Properties predicted by machine learning for possibly hypothetical materials (not simulated directly)

[ML-r2SCAN+rVV10] hexagonal Mg(0001)/cubic TlBr(110) interface (remark: this method failed a lab check): ideal work of separation (W_sep) = 0.5 J/m2
[ML-HSE] orthorhombic BaCu₂SiS₄ [I222], (031) facet, from the bulk band edges: IP = 5.0 eV
[ML-r2SCAN+rVV10, from the Fermi surface] tetragonal HgS [P4/mmm]: average Drude plasma frequency = 2.5 eV
[ML-r2SCAN+D3] amorphous As₅₇Te₃₂S₁₁ (at.%) (remark: a learned potential made the glass): formation energy per atom (ΔE_f) = 0.1 eV atom⁻¹
[ML-r²SCAN] cubic Sr₂YTaO₆ [Fm-3m]: average electron effective mass = 0.7 m_0
[an ML model of the study of a defect (r2SCAN, against HSE06's band edges)] Rh2O3(II)-type Al₂O₃, Pt_{Al} center (remark: further charges may be stable): defect formation enthalpy at mid-gap E_F under the growth conditions most favourable to the defect = 2.9 eV
[ML-r2SCAN+D3] amorphous Si₅₃Sb₁₈Te₂₉ (at.%) (remark: a learned potential made the glass): formation energy per atom (ΔE_f) = 0.0 eV atom⁻¹
[ML-r2SCAN+rVV10] Rb10Se4O [I4/m]: formation energy from the elements = -1.2 eV atom⁻¹
[ML-DD-RSH-CAM] BAsO4 [P3121], Si on B's site (remark: further charges may be stable): (0/-) charge transition level above the VBM = 6.8 eV
[ML-r²SCAN] hexagonal MoCaIn [P-62m], (11-20) facet: E_surf = 0.9 J/m2
[ML-HSE06+SOC] In0.125Al0.6875Ga0.1875P/GaP on InP(001) (remark: this method failed a lab check): conduction-band offset (GaP minus In₀.₁₂₅Al₀.₆₈₇₅Ga₀.₁₈₇₅P) = 0.0 eV
[ML-HSE] Na3RbPb2Sn2 [Ibca]: predicted VBM–CBM gap = 0.5 eV
[ML-r2SCAN+U] CoF2 [P42/mnm]: average electron effective mass = 12 m_0
[ML-r²SCAN] triclinic TaNi₂Pd [P1], neutral V_{Ni} center, in the nickel-rich limit: energy of formation = 1.6 eV
[ML-r2SCAN+rVV10] amorphous In₂O₃–SiO₂–Ga₂O₃–Al₂O₃ (40.3 mol% In₂O₃, 45 mol% SiO₂, 10.9 mol% Ga₂O₃, 3.9 mol% Al₂O₃) (remark: a learned potential made the glass): formation energy per atom (E_form) = -2.2 eV atom⁻¹
[ML-r²SCAN] VNi2 on BeTe(110): interfacial energy = 1.3 J/m2